ML-r2SCAN gives non-crystalline Si24.9Sc14.7O37.4N23 (remark: a learned potential made the glass) a formation energy per atom of -2.42 eV per atom.

ML-r2SCAN predicts that amorphous Si60Al33Ta7 oxide (remark: a learned potential made the glass) has a formation energy per atom of -2.96 eV per atom.

ML-r²SCAN+D3 predicts that non-crystalline Te-As-Al (23 at.% As and 15 at.% Al, balance Te) (remark: a learned potential made the glass) has a formation energy per atom of -0.05 eV per atom.

ML-r2SCAN predicts that non-crystalline Si23.8La14O49.8N12.5 (remark: a learned potential made the glass) has a formation energy per atom of -2.84 eV per atom.

ML-r2SCAN predicts that amorphous Ti50As40Y10 oxide (remark: a learned potential made the glass) has a formation energy per atom of -2.58 eV per atom.

ML-r²SCAN+D3 predicts that non-crystalline Ge-Se-Te (34 at.% Se and 7 at.% Te, balance Ge) (remark: a learned potential made the glass) has a formation energy per atom of -0.04 eV per atom.

ML-r2SCAN predicts that non-crystalline Si30.5Y6.2O49.4N13.9 (remark: a learned potential made the glass) has a formation energy per atom of -2.58 eV per atom.

ML-r2SCAN gives non-crystalline Si19Y18.3O57N5.6 (remark: a learned potential made the glass) a formation energy per atom of -3.19 eV per atom.

ML-r2SCAN gives non-crystalline Si31Y4Ta1.1O50.5N13.4 (remark: a learned potential made the glass) a formation energy per atom of -2.53 eV per atom.

ML-r²SCAN+D3 predicts that non-crystalline Se-Sb-Si-As (24 at.% Sb, 19 at.% Si and 8 at.% As, balance Se) (remark: a learned potential made the glass) has a formation energy per atom of -0.20 eV per atom.

ML-r²SCAN+D3 predicts that non-crystalline Te-Se-Ga (36 at.% Se and 26 at.% Ga, balance Te) (remark: a learned potential made the glass) has a formation energy per atom of -0.27 eV per atom.

ML-r2SCAN gives non-crystalline Si-Y-Ta-O (cation ratio Si:Y:Ta = 85:11:4) (remark: a learned potential made the glass) a formation energy per atom of -3.00 eV per atom.

ML-r²SCAN+D3 gives non-crystalline Ge-Te-Se (42 at.% Te and 10 at.% Se, balance Ge) (remark: a learned potential made the glass) a formation energy per atom of 0.02 eV per atom.

ML-r2SCAN gives non-crystalline tantalum silicon yttrium strontium oxide (Ta0.61Si0.32Y0.04Sr0.03O2.255) (remark: a learned potential made the glass) a formation energy per atom of -2.98 eV per atom.

ML-r2SCAN predicts that amorphous Al77Ga23 oxide (remark: a learned potential made the glass) has a formation energy per atom of -2.90 eV per atom.

ML-r²SCAN+D3 predicts that non-crystalline Se-S-Ge-As (25 at.% S, 24 at.% Ge and 18 at.% As, balance Se) (remark: a learned potential made the glass) has a formation energy per atom of -0.14 eV per atom.

ML-r²SCAN+D3 gives amorphous Ge28Sb13Se45Te14 (remark: a learned potential made the glass) a formation energy per atom of -0.12 eV per atom.

ML-r2SCAN predicts that non-crystalline Ge21.9Mg19.7Sc2.2O34.8N21.3 (remark: a learned potential made the glass) has a formation energy per atom of -1.86 eV per atom.

ML-r²SCAN+D3 predicts that non-crystalline S-Si-Se-Sb (26 at.% Si, 12 at.% Se and 9 at.% Sb, balance S) (remark: a learned potential made the glass) has a formation energy per atom of -0.49 eV per atom.

ML-r2SCAN predicts that non-crystalline Si16.6Ta11.3La7.4O49.2N15.5 (remark: a learned potential made the glass) has a formation energy per atom of -2.61 eV per atom.

ML-r²SCAN+D3 gives non-crystalline Si-Se-Sb (35 at.% Se and 9 at.% Sb, balance Si) (remark: a learned potential made the glass) a formation energy per atom of -0.19 eV per atom.

ML-r2SCAN gives non-crystalline strontium silicon yttrium oxide (Sr0.59Si0.23Y0.18O1.32) (remark: a learned potential made the glass) a formation energy per atom of -3.23 eV per atom.

ML-r2SCAN predicts that amorphous As69Sc14Al9Mg8 oxynitride with 29% N (remark: a learned potential made the glass) has a formation energy per atom of -1.80 eV per atom.

ML-r2SCAN predicts that amorphous Ta52Sb41Mg7 oxide (remark: a learned potential made the glass) has a formation energy per atom of -2.45 eV per atom.